Output of a DFT surrogate (not simulated directly)

ML-r²SCAN run on Ag3Co(CSr)6 (P-31m, No. 162) finished: vibrational Helmholtz free energy at 50 K = 52.4 meV atom⁻¹
ML-r2SCAN+U shifted to the HSE06 gap run on Sr2CoRuO6 (P21/c, No. 14) finished: threshold energy for direct absorption of 10 per micrometer = 2.57 eV
ML-r2SCAN+rVV10 run on BaMgBiI (R-3m), at 300 K finished: lattice thermal diffusivity = 2.03 mm²/s
ML-r²SCAN run on Li4IrGa12 (Im-3m, No. 229) finished: bulk modulus B = 69 GPa
ML-HSE06 run on Na2AsSeS2 (C2/m) finished: predicted Eg^SOC = 2.58 eV
ML-r2SCAN+rVV10 with HSE06 band edges run on chalcopyrite AgInTe2, Cr-on-In substitution, in the growth that favours it most (remark: further charges may be stable) finished: defect formation energy at the valence band maximum (q = +2) = 1.71 eV
ML-r2SCAN with spin–orbit coupling run on KRb3Li3AgS4 (R3m, No. 160) finished: CB spin-splitting coefficient α = 0.0706 eV Å
ML-r²SCAN run on Cs11Rb33La9Y3 (P2, No. 3) finished: imaginary part of the interband dielectric function at 1 eV = 15.9